Estimated by a model fitted to DFT

estimated r2SCAN+rVV10 gives I4/mmm SrGa4(103) on R-3m CdCN2(01-12) (remark: this method failed a lab check: work of separation) a work of separation of 0.69 J/m².
estimated r2SCAN+rVV10 gives Mo2B (101) on a Hf3Te2 (001) substrate a work of separation of 1.5 J/m².
estimated r2SCAN+rVV10 gives BeTe (110) on a SrIn2O4 (100) substrate a work of separation of 1.18 J/m².
estimated r2SCAN+rVV10 gives WN (0001) on a ferroelectric orthorhombic ZrO2 (210) substrate (remark: this method failed a lab check: work of separation) a work of separation of 2.11 J/m².